ML-r²SCAN+rVV10 predicts that a (1 1 1̄)-oriented surface of NaZn₄BiN₄ (space group P2/m) has a surface energy of 0.75 J/m2.

ML-DFT (r2SCAN) gives a (5 1 0)-oriented surface of La₂Au₂Al (space group C2/m) a surface energy of 0.90 J/m2.

ML-DFT (r2SCAN) gives a (2 2 1)-oriented surface of Eu₃PbN (space group Pm3̄m) a surface energy of 0.85 J/m2.

ML-RPBE predicts that a (101̄7)-oriented surface of B₂BiTe (space group R3̄m) has a surface energy of 0.09 J/m2.

ML-DFT (r2SCAN) predicts that a (101̄2)-oriented surface of CuPdP₂O₇ (space group P6₃/mmc) has a surface energy of 0.71 J/m2.

ML-DFT (r2SCAN) predicts that the (10-12) surface of CuIr6Ge4 (space group P-6m2) has a surface energy of 1.67 J/m2.

ML-DFT (r2SCAN) gives a (101̄0)-oriented surface of Pr₂Si₂C₉ (space group P6/mmm) a surface energy of 0.89 J/m2.

ML-DFT (r2SCAN) gives a (1 1 1)-oriented surface of SrFeN (space group P4/nmm) a surface energy of 0.71 J/m2.

ML-DFT (r2SCAN) predicts that a (1 1 0)-oriented surface of ZrVFe₄ (space group F4̄3m) has a surface energy of 2.42 J/m2.

ML-DFT (r2SCAN) gives a (0 1 0)-oriented surface of KAg₂Pb₃Mg₃Ga₃Se₁₂ (space group I222) a surface energy of 0.30 J/m2.

ML-DFT (r2SCAN) predicts that a (1 1 0)-oriented surface of BaAu₂SnO₄ (space group P422) has a surface energy of 0.69 J/m2.

ML-DFT (r2SCAN) predicts that a (2 1 0)-oriented surface of MgCuAl₃ (space group Pnma) has a surface energy of 1.01 J/m2.

ML-DFT (r2SCAN) predicts that a (101̄1)-oriented surface of Hf₃Cr₂Ge₃ (space group P6₃/mcm) has a surface energy of 1.93 J/m2.

ML-DFT (r2SCAN) gives a (0 1 0)-oriented surface of Ir₄Ga₃Si (space group P1̄) a surface energy of 1.54 J/m2.

ML-r²SCAN+rVV10 predicts that a (1 0 0)-oriented surface of CuSnAs₂ (space group I4₁/amd) has a surface energy of 0.62 J/m2.

ML-DFT (r2SCAN) gives the (100) surface of YAlO3 (space group I4/mcm) a surface energy of 1.68 J/m2.

ML-r²SCAN+rVV10 gives a (0 0 1)-oriented surface of CsLa₂NaS₄ (space group Cmcm) a surface energy of 0.55 J/m2.

ML-DFT (r2SCAN) gives the (001) surface of HoScH4 (space group P4/mmm) a surface energy of 1.28 J/m2.

ML-DFT (r2SCAN) predicts that the (210) surface of V2CrRu (space group Fm-3m) has a surface energy of 3.17 J/m2.

ML-r²SCAN+rVV10 gives a (3 1 1̄)-oriented surface of Ta₈AlAu₄ (space group C2/m) a surface energy of 2.47 J/m2.

ML-DFT (r2SCAN) predicts that a (303̄1)-oriented surface of Hf₆CuP₂ (space group P6̄2m) has a surface energy of 2.08 J/m2.

ML-r²SCAN+rVV10 gives a (1 0 0)-oriented surface of yttrium(III) selenide (space group Fddd) a surface energy of 0.60 J/m2.

ML-DFT (r2SCAN) gives a (1 1 0)-oriented surface of Nb₆Si₅ (space group Ibam) a surface energy of 2.13 J/m2.

ML-DFT (r2SCAN) gives a (0 0 1)-oriented surface of ZrPdAu₄ (space group C2/m) a surface energy of 1.17 J/m2.